# Neural-network predictions (not simulated directly)

Calculations on the 1L-PtTe$_{2}$/Y(0001) interface with ML-r2SCAN+rVV10 yield a unrelaxed work of separation of 2.14 J/m². With ML-r2SCAN+rVV10, we obtain for the 1L-TiS$_{3}$/Al(110) interface a unrelaxed work of separation of 2.09 J/m². With ML-r2SCAN+rVV10, we obtain for the 1L-α-In$_{2}$Se$_{3}$ (octahedral In down)/PdTe$_{2}$ interface a unrelaxed work of separation of 0.33 J/m². With ML-r2SCAN+rVV10, we obtain for the 1L-MoSe$_{2}$/Ag(111) interface a unrelaxed work of separation of 0.71 J/m². Calculations on the 1L-PtTe$_{2}$/Re(10-10) interface with ML-r2SCAN+rVV10 yield a unrelaxed work of separation of 2.49 J/m². Calculations on the 1L-HfSe$_{2}$/Co(0001) interface with ML-r2SCAN+rVV10 yield a unrelaxed work of separation of 1.03 J/m². With ML-r2SCAN+rVV10, we obtain for the 1L-Bi$_{2}$Te$_{3}$/Au(100) interface a unrelaxed work of separation of 0.86 J/m². Calculations on monolayer MoS2 on CuZn(110) with ML-r2SCAN+rVV10 yield a unrelaxed work of separation of 0.66 J/m². Calculations on the 1L-GaSe/HfSiS interface with ML-r2SCAN+rVV10 yield a unrelaxed work of separation of 0.27 J/m². Calculations on the 1L-GaTe/NiSi$_{2}$(110) interface with ML-r2SCAN+rVV10 yield a unrelaxed work of separation of 0.34 J/m². Calculations on the 1L-MoSi$_{2}$N$_{4}$/Ga(010) interface with ML-r2SCAN+rVV10 yield a unrelaxed work of separation of 0.25 J/m². Calculations on monolayer MoSSe (S side down) on Y(0001) with ML-r2SCAN+rVV10 yield a unrelaxed work of separation of 2.52 J/m². With ML-r2SCAN+rVV10, we obtain for monolayer α-In2Se3 (octahedral In down) on W(100) a unrelaxed work of separation of 5.52 J/m². Calculations on monolayer GeS on Ru(0001) with ML-r2SCAN+rVV10 yield a unrelaxed work of separation of 2.50 J/m². With ML-r2SCAN+rVV10, we obtain for the 1L-SnS$_{2}$/1T-TaSe$_{2}$ interface a unrelaxed work of separation of 0.24 J/m². Calculations on monolayer Sb2Te3 on Pt3Sn(111) with ML-r2SCAN+rVV10 yield a unrelaxed work of separation of 1.30 J/m². Calculations on monolayer SnSe on AuIn2(111) with ML-r2SCAN+rVV10 yield a unrelaxed work of separation of 0.64 J/m². With ML-r2SCAN+rVV10, we obtain for the 1L-PbI$_{2}$/Ta$_{2}$Se interface a unrelaxed work of separation of 0.22 J/m². With ML-r2SCAN+rVV10, we obtain for the 1L-WSi$_{2}$N$_{4}$/Td-MoTe$_{2}$ interface a unrelaxed work of separation of 0.27 J/m². With ML-r2SCAN+rVV10, we obtain for monolayer ZrS2 on Ta2Se a unrelaxed work of separation of 0.43 J/m². With ML-r2SCAN+rVV10, we obtain for the 1L-α-In$_{2}$Se$_{3}$ (octahedral In down)/HfN(100) interface a unrelaxed work of separation of 2.49 J/m². Calculations on the 1L-WSSe (Se side down)/Sb(0001) interface with ML-r2SCAN+rVV10 yield a unrelaxed work of separation of 0.25 J/m². With ML-r2SCAN+rVV10, we obtain for the 1L-ZrSe$_{2}$/In(101) interface a unrelaxed work of separation of 0.55 J/m². Calculations on the 1L-α-In$_{2}$Se$_{3}$ (tetrahedral In down)/TiC(100) interface with ML-r2SCAN+rVV10 yield a unrelaxed work of separation of 0.34 J/m².